Estimates, from a fitted model

ML-estimated electron effective mass [m₀]
Pb0.5Sn0.5Se: 0.077
AgF0.3Cl0.7: 0.377
Al2Na2O9P2: 0.56
Li3Al6In2Hg3Sb11: 0.206
HgW2S4: 0.62
KCdSb: 0.093
ZnGa2Fe2Te2S4: 6.7